Estimated by a model fitted to DFT

According to ML-r²SCAN+rVV10, P6/mmm LaGa2(0001) on P63/mmc Tc(0001) has a work of separation per unit area of 3.6 J/m^2. According to ML-r²SCAN+rVV10, a cubic PbS(100)/cubic GaSb(100) stack has a work of separation per unit area of 0.7 J/m^2. At the ML-r²SCAN+rVV10 level, V(110)/ZrSi(111) (remark: this method has passed no lab check, and failed one on pairs that react) shows an interface separation energy of 3.9 J/m^2. According to ML-r²SCAN+rVV10, a bcc Mo(110)/hexagonal ZrNi3(0001) stack has a work of separation per unit area of 4.4 J/m^2. According to ML-r²SCAN+rVV10, a hexagonal YB2(10-11)/rhombohedral LiPb(11-20) stack has a work of separation per unit area of 1.4 J/m^2. According to ML-r²SCAN+rVV10, a cubic ScNiBi(110)/orthorhombic GeSe(100) stack has a work of separation per unit area of 1 J/m^2. At the ML-r²SCAN+rVV10 level, a hexagonal C(0001)/tetragonal PdS(101) stack (remark: this method failed a lab check: work of separation) shows a work of separation per unit area of 0.3 J/m^2. According to ML-r²SCAN+rVV10, a tetragonal CaMoO4(001)/HfO2(001) (Pbca) stack has a work of separation per unit area of 1.6 J/m^2.